Machine-learned estimates follow: all values approximate what the named method would give, and none is a calculation or measurement. Some random noise has been added.

When the Y–Pt complex (Y_Ge–Pt_i) in tetragonal GeO2 is treated with ML-predicted HSE06, the pairing energy for neutral pair from neutral constituents (positive = bound) is 3.8 eV.
The ML-predicted HSE06 pairing energy for neutral defects (energy released on pairing) for the tin–platinum complex (Sn_N–Ptᵢ) in sinoite (Si₂N₂O) is about 6.3 eV.
Using ML-predicted r2SCAN, we find that the energy of segregation (dopant at the optimal interface site minus dopant in the semiconductor) for carbon on the Si sublattice at the Si (001) face beneath a layer of Ti3Sb (relaxed from COD 1531827) (remark: an idealized interface) is about -1.26 eV.
If ML-predicted r2SCAN is used for interstitial gold at the interface that Si (110) forms with W (remark: an idealized interface), the resulting segregation energy (best interface site versus semiconductor bulk, negative values favour pile-up) is about -2.6 eV.
The ML-predicted HSE06 number for the interstitial trapping energy of one chromium atom in an interstitial position trapped by a monovacancy with two Sb substituted in its first shell in diamond-cubic Ge (remark: all defects neutral) is 2.2 eV.
The interfacial segregation energy (energy at the preferred interface site, taking the semiconductor interior as zero) that ML-predicted r2SCAN assigns to an extra nitrogen atom between lattice sites where Bi meets Ge (111) (remark: an idealized interface) is -0.74 eV.
For the pairing energy (neutral defects, energy cost of separating the pair) of a pair made of a substitutional Au impurity at the Hf site and a substitutional Bi impurity at the O site in o-HfO2 (Pca21), ML-predicted HSE06 yields 4.5 eV.
With ML-predicted HSE06, the association energy (energy cost of separating the pair) for neutral defects for the Nb–Mg complex (Nb_i–Mg_Si) in alpha-quartz silica (P3_221, #154) is 9.6 eV.
This section concerns an interstitial gold atom at the a-La2O3/Si (001) interface (remark: an idealized interface; a learned potential made the glass), whose segregation energy (final minus initial energy as the dopant leaves the semiconductor interior for the best interface site) in ML-predicted r2SCAN is about -0.5 eV.
We report the ML-predicted HSE06 binding energy (positive means attraction) for neutral defects for an indium–gold defect pair (In_Ge–Au_i) in zinc-blende SiGe (an ordered alloy) as 0.74 eV.
Result for a Sr–N defect pair (Sr_Ga–N_i) in zinc blende GaP, ML-predicted HSE06 level, E_b for neutral pair from neutral constituents (> 0 is attractive): 1.4 eV.
If you need the interface segregation energy (lowest-energy interface site minus semiconductor bulk site) for indium on a host lattice site at the interface of Ge (111) with an overlayer of Ca5Si3 (remark: an idealized interface), ML-predicted r2SCAN gives -0.58 eV.
According to ML-predicted r²SCAN+rVV10, the film-substrate work of separation (including relaxation, with the impurity remaining on the surface where it is more stable) for Be (0001) in contact with KBr (110) across an interface containing an amount of fluorine equivalent to 0.57 ML (remark: this method failed a lab check: a work of adhesion's change between two substrates) equals about 0.4 J/m2.
For a system consisting of a complex of a sodium interstitial and a silver interstitial in 4H-silicon carbide, the ML-predicted HSE06 pairing energy for neutral pair from neutral constituents (positive means attraction) is 2.1 eV.
